Compound  Space group  Case  Theory  Result
Sc4NiPd3  P4/mmm  -  ML-DFT-r2SCAN  interband ε_2 at 1.25 eV 7.9
Y2NiRhAs2  Pmc21, no. 26  -  ML-DFT-r2SCAN  quasi-static Q_LSPR (−ε_1/ε_2) at 633 nm 0.00
Se2MgFe2  Immm, no. 71  -  ML-DFT-r2SCAN  interband ε_2 at 1.25 eV 8.0
Au2AlZr2  I4/mmm, no. 139  -  ML-DFT-r2SCAN  λ at the reflectance dip 531 nm
Cu2GeS3  Imm2, no. 44  -  ML-r2SCAN+rVV10  Fermi velocity v_F (rms) 2.24 ×10⁵ m/s
Ba2MnNbO6(101) slab  I4/mmm, no. 139  -  ML-r2SCAN+U  estimated band gap energy at the crystal face 0.85 eV
Gd2CoGaO6  Cm, no. 8  -  ML-r2SCAN+U  elastic modulus c12 129 GPa
AgScSnS3  Cmcm  -  ML-DFT-HSE06  refractive index anisotropy (Δn) 0.173
Sr3AlN  Pm-3m  -  ML-r2SCAN+rVV10  cell volume per atom 28.6 Å^3/atom
KBa14Ta4AuO4  I4/mmm, no. 139  -  ML-r2SCAN+rVV10  E_coh (SOC) 4.14 eV/atom
FeBrV2O7  C2  -  ML-r2SCAN+U  E_ZPE 68.9 meV atom⁻¹
Mg3AlAgSn3Rh  P-62m  -  ML-DFT-r2SCAN  λ at the reflectance dip 561 nm
ScB5Al3  P63/mcm  -  ML-DFT-r2SCAN  electrical resistivity times electron mean free path (ρ·λ) for transport along the best axis 12.2 ×10⁻¹⁶ Ω m²
V3Fe6Ru4W11  P-3c1  -  ML-DFT-r2SCAN  Drude plasma energy (maximum over directions) 3.03 eV
Ag2As2O7  C2/m, no. 12  -  ML-r2SCAN shifted to the HSE06 gap  birefringence Δn at 589 nm 1.76
TiAlVMo  P4/mmm, no. 123  -  ML-DFT-r2SCAN  longitudinal sound velocity 6.43 km/s
SrRu2  P63/mmc, no. 194  -  ML-DFT-r2SCAN  bandwidth of spin-wave excitations 369 meV
HfTiPd2  F-43m, no. 216  -  ML-DFT-r2SCAN  interband ε_2 at 1 eV 37.1
Ca2GeTiO6  P21/c, no. 14  300 K  ML-DFT-r2SCAN  frequency at 50% cumulative lattice thermal conductivity 94 cm-1
Y2Zr2O5S2  I4/mmm  -  ML-DFT-r2SCAN  energy separation ΔE to the next valence band 0.000 eV
La2RhAuC  P4/mmm, no. 123  -  ML-DFT-r2SCAN  E_coh (SOC) 5.51 eV/atom
Rh2Pt3V3  P2/m  -  ML-DFT-r2SCAN  cell volume per atom 14.1 Å^3/atom
Y8CuSi8Bi3  I4/mmm, no. 139  -  ML-DFT-r2SCAN  μ_0M_s 0.021 T
ThMn2  P63/mmc, no. 194  -  ML-DFT-r2SCAN  energy change from FM to the most stable non-FM ordering -121 meV per magnetic atom